## SrZn2O3 in Cmc21
ML-r2SCAN, quasi-harmonic to first order results
mean linear thermal expansion at 300 K by r2SCAN: 5.4 10⁻⁶/K

## CsTi3InSn4 in P6/mmm
ML-r2SCAN+rVV10, quasi-harmonic to first order results
mean linear thermal expansion at 300 K by r2SCAN: 14.8 10⁻⁶/K

## HfTi3SnO10 in P1
ML-r2SCAN, quasi-harmonic to first order results
mean linear thermal expansion at 300 K by r2SCAN: 5.9 10⁻⁶/K

## Re2CoB2 in Immm
ML-r2SCAN, quasi-harmonic to first order results
mean linear thermal expansion at 300 K by r2SCAN: 5.6 10⁻⁶/K

## Er2MoO6 in P2/c
ML-r2SCAN, quasi-harmonic to first order results
mean linear thermal expansion at 300 K by r2SCAN: 8.1 10⁻⁶/K

## MgTi3N4 in R-3m
ML-r2SCAN, quasi-harmonic to first order results
mean linear thermal expansion at 300 K by r2SCAN: 8.5 10⁻⁶/K

## monoclinic barium cadmium phosphide (Ba3Cd2P4) in C2/m, monoclinic
ML-r2SCAN+rVV10 results
mean linear thermal expansion at 300 K: 14.2 ppm/K

## cubic Ti12V3Zn2N2O in P4132, cubic
ML-r2SCAN+rVV10, quasi-harmonic to first order results
mean linear thermal expansion at 300 K by r2SCAN: 7.6 10⁻⁶/K